Estimated by a model fitted to DFT

According to ML-predicted r2SCAN+rVV10, Ti(10-11) on top of TiN(100) has a work of separation of 3.47 J/m^2.